Q: What does ML-r2SCAN give for the (11-21) surface of RhBe2 (P-62m)?
A: The γ_surf is 2.18 J m⁻².

Task: estimate the ML-r2SCAN result for the monoclinic SrNd2Al2O7(100) surface (P21/c, #14).
Answer: γ_surf 1.24 J m⁻²